# Approximate values from a learned model (not first-principles results)

Calculations on Ba8PdGa2 (P2/c) with ML-r2SCAN+rVV10, from the Fermi surface yield a mean plasma energy ħω_p of 1.20 eV. With ML-r²SCAN, we obtain for PtAuInBi (P-6m2) a Drude plasma frequency of 5.49 eV. Calculations on CaPd3Si2 (Imma) with ML-r²SCAN yield a Drude plasma frequency of 3.42 eV. Calculations on Ba9Ge4Pd3CN3 (P4mm) with ML-r²SCAN yield a Drude plasma frequency of 1.92 eV. With ML-r²SCAN, we obtain for MgZr8Ti5Sb3Pt (P63/mcm) a Drude plasma frequency of 1.97 eV. Calculations on Mn4Al9Ga3P2 (Cm) with ML-r²SCAN yield a Drude plasma frequency of 2.06 eV. With ML-r²SCAN, we obtain for HfPtZn11 (C2/m) a Drude plasma frequency of 4.94 eV. Calculations on Sc6ZnAl5 (Cmmm) with ML-r²SCAN yield a Drude plasma frequency of 3.13 eV. Calculations on La3Mn4Sn4 (Pm) with ML-r²SCAN yield a Drude plasma frequency of 1.06 eV. With ML-r2SCAN+rVV10, we obtain for RbCe2S6 (Amm2) a Drude plasma frequency of 0.66 eV. With ML-r²SCAN, we obtain for La2ZnSi (P21/m) a Drude plasma frequency of 2.10 eV. Calculations on Co14IrGe (P42/mnm) with ML-r²SCAN yield a Drude plasma frequency of 4.43 eV. Calculations on Au2Mn (Pnma) with ML-r²SCAN yield a Drude plasma frequency of 5.18 eV. With ML-r²SCAN, we obtain for Ba2Ir2Ru2O9 (P1) a Drude plasma frequency of 0.91 eV. Calculations on ScCu5Zn7 (Imm2) with ML-r²SCAN yield a Drude plasma frequency of 4.84 eV. With ML-r2SCAN, from the Fermi surface, we obtain for TiV (P4/nmm) a mean plasma energy ħω_p of 3.73 eV. With ML-r2SCAN, from the Fermi surface, we obtain for Eu2Ta15O32 (R-3) a mean plasma energy ħω_p of 0.51 eV. With ML-r²SCAN, we obtain for CaLaPd2Cu2 (P-3m1) a Drude plasma frequency of 4.18 eV. Calculations on La5ZnGe2 (I4/mcm) with ML-r²SCAN yield a Drude plasma frequency of 1.79 eV. With ML-r²SCAN, we obtain for Fe3Ti (P63/mmc) a Drude plasma frequency of 3.62 eV. With ML-r²SCAN, we obtain for Tb3ThC2 (R-3m) a Drude plasma frequency of 2.69 eV. Calculations on Hf2CoAu (P4/mmm) with ML-r²SCAN yield a Drude plasma frequency of 4.08 eV. With ML-r²SCAN, we obtain for Y8Ge5Cu (I-4) a Drude plasma frequency of 1.31 eV. With ML-r2SCAN+rVV10, we obtain for Ba12Am5Cu (C2/m) a Drude plasma frequency of 1.08 eV. Calculations on Ga12Sn5Pd5 (Imm2) with ML-r²SCAN yield a Drude plasma frequency of 4.49 eV. Calculations on Nb5Si3N (P63/mcm) with ML-r2SCAN, from the Fermi surface yield a mean plasma energy ħω_p of 3.39 eV. With ML-r²SCAN, we obtain for ReMnGe2 (C2/m) a Drude plasma frequency of 2.33 eV. With ML-r²SCAN, we obtain for Sn5Sb3Te2Au10 (C2) a Drude plasma frequency of 4.12 eV. Calculations on NdPtIn (R32) with ML-r²SCAN yield a Drude plasma frequency of 2.71 eV. With ML-r²SCAN, we obtain for ScZr5Al6 (Pm) a Drude plasma frequency of 2.93 eV. With ML-r²SCAN, we obtain for HfZn2Ga5 (C2/m) a Drude plasma frequency of 5.58 eV. With ML-r²SCAN, we obtain for CaPdAuGa2 (I-4m2) a Drude plasma frequency of 5.93 eV.